Surrogate-model predictions for possibly hypothetical materials (not calculations).

1. Hf2Sc3Fe4PPt in Amm2, no. 38: ML-r2SCAN G 65 GPa